Surrogate-model predictions

- 3C-SiC, Mo_Si + V_Si complex in the 0 charge state: ML-predicted r2SCAN migration barrier 5.12 eV
- ZrO2, In_i in charge state +1, tetragonal: ML-predicted r2SCAN migration enthalpy 1.4 eV